Estimates, from a fitted model

# ML-estimated volume per atom [Å³ per atom]; ML-estimated formation enthalpy [eV/at.]
PtSb2U | 23, -0.73
CsUTaO6 | 17.9, -3.1
Na0.98K0.02PaO3 | 14.6, -3.3
Cs2Pu(Br2O)2 | 33, -2.0
UZn2Si2S5 | 21, -1.1
Yb0.25Th0.75 | 34, -0.05
F6NaNp | 15.3, -3.5
PuMoClO5 | 17.9, -2.5
Th0.94Ga0.06O2 | 14.6, -4.1
ThAl3Ni2Pb2 | 19.3, -0.42
ZnUCo2O7 | 11.4, -2.1
ClOU | 18.6, -3.0
ThSbS | 25, -1.6
PuPCuO | 15.1, -1.8
Na3U3AgO11 | 14.4, -2.8
NpGa2 | 21, -0.46
B4RhU | 10.3, -0.61
Th2AlAsO8 | 13.3, -3.3
USeF4 | 18.3, -3.0
KNpB5O11F | 12.2, -2.8
U3Ag2I4Br4O18 | 18.6, -1.5
Rb3YTh2Te6 | 38, -1.5
PuO6 | 15.5, -1.6